Learned estimates of DFT results (not first-principles results)

Calculations on the Ga0.6875In0.3125As–Al0.6875In0.3125P heterointerface, coherently strained to (001)-oriented GaAs with ML-HSE06 + SOC (remark: this method failed a lab check) yield a hole barrier from the first layer into the second of 0.9 eV.
With ML-r²SCAN+U, we obtain for Ba4CaMn2MoO12 [R3m] (at 300 K) an isotopically pure lattice thermal conductivity of 1.3 W/(m K).
Calculations on the SrHfO3–La0.5Bi0.5In0.5Y0.5O3 heterointerface, coherently strained to (001)-oriented YInO3 with an ML model of a dielectric-dependent hybrid + SOC (remark: this method failed a lab check) yield a hole barrier from the first layer into the second of -1.2 eV.
With ML-r2SCAN, we obtain for the (11-23) facet of In2Co15Y2 [R-3m] a surface energy of 1.9 J/m2.
Calculations on YTi4C4 [I4/m] with ML-r2SCAN yield an estimated band gap of 0.0 eV.
Calculations on the (11-22) surface of Y3GeAlS7 [P63] (from the bulk band edges) with ML-r2SCAN yield an ionization energy of 5.5 eV.
With ML-r2SCAN, we obtain for amorphous Al38Hf31Na18Si13 oxide (remark: a learned potential made the glass) a static dielectric constant of 10.
With ML-r²SCAN with HSE06's shift, we obtain for amorphous tin-germanium-selenium (8 at.% Sn, 20 at.% Ge and 72 at.% Se) (remark: a learned potential made the glass; this method failed a lab check) an estimated Tauc gap of 1.5 eV.
With ML-r²SCAN+rVV10, we obtain for the NiAs (10-10) (P63/mmc)/InP (110) (F-43m) interface (remark: this method failed a lab check) a work of separation of 1.0 J/m².
With ML-r2SCAN, we obtain for the (001) facet of PdZr2As3 [P-4m2] an adsorption energy of F by r2SCAN of -0.7 eV.
With ML-r²SCAN+rVV10 with HSE06 band edges, we obtain for TiSi2 (001) (Fddd)/LiF (100) (Fm-3m) (remark: this method failed a lab check) an electron barrier of 4.8 eV.
Calculations on P4/nmm BiOI(001) on Pm-3m MgPd(100) with ML-r²SCAN+rVV10 (remark: this method failed a lab check) yield a work of separation of 0.8 J/m².
With ML-r²SCAN+rVV10, we obtain for GeSnSe3 [C2/m] a mean electron effective mass of 0.4 m_e.
Calculations on Ta (110) (Im-3m)/InGaAs2 (100) (P-4m2) [zincblende (110)] with ML-r²SCAN+rVV10 with HSE06 band edges (remark: this method failed a lab check) yield an electron barrier of -0.1 eV.
Calculations on Ag10Li5Na3F18 [P21/c] with ML-r2SCAN yield a hole mass of 7 m_e.
With ML-r²SCAN+rVV10, we obtain for Sc3LiS4 [I4/mmm] a shear modulus of 65 GPa.
Calculations on Cmcm TaB(010) on F-43m GaAs(110) with ML-r²SCAN+rVV10 with HSE06 band edges (remark: this method failed a lab check) yield an electron barrier of 0.8 eV.
Calculations on MgCu2O4 [I41/amd] with ML-HSE06 yield an electronic permittivity of 4.9.
Calculations on iodine at the sulfur position in CaS [Fm-3m] with ML-HSE06 (remark: further charges may be stable) yield a transition level above valence band (+1/0) of 3.4 eV.
Calculations on the GaN (0001)–TiB2 interface with ML-r2SCAN yield an interface energy of 1.0 J/m².
With ML-r²SCAN+rVV10, we obtain for the Sr-terminated cubic perovskite-type SrMoO3 (001)–Ti (0001) interface (remark: this method failed a lab check) a work of separation of 2.1 J/m².
Calculations on nitrogen at the oxygen position in palmierite (K2PbS2O8) with ML-HSE06 (remark: further charges may be stable) yield a transition level above valence band (0/-1) of 2.0 eV.
With an ML model of a dielectric-dependent hybrid + SOC, we obtain for the Ca0.5Pb0.5Zr0.75Hf0.25O3–PbSnO3 heterointerface, coherently strained to (001)-oriented CaZrO3 (remark: this method failed a lab check) a hole barrier from the first layer into the second of 0.5 eV.
With ML-r²SCAN+rVV10, we obtain for TiH14C19SO11 [Cm] (at a temperature of 300 K) an isotopically pure lattice thermal conductivity of 1.3 W/(m K).